According to ML-r2SCAN+rVV10, melt-quenched amorphous B-H (16 at.% H, balance B, 3.457 g/cc) (remark: a learned potential made the glass) has a formation energy of 0.25 eV per atom.

At the ML-DFT (r2SCAN) level, a-Co<sub>0.63</sub>Ni<sub>0.26</sub>Zr<sub>0.11</sub> (remark: a learned potential made the glass) shows a formation energy of -0.01 eV per atom.